Machine-learning estimates, not calculations

{"compound": "PdGe(101)/PdSi(101) interface", "method": "surrogate r2SCAN+rVV10", "work of separation per unit area [J/m²]": 3.03}
{"compound": "Au(111)/Sr2SnS4(100) interface", "method": "surrogate r2SCAN+rVV10", "remark": "this method failed a lab check: work of separation", "work of separation per unit area [J/m²]": 0.59}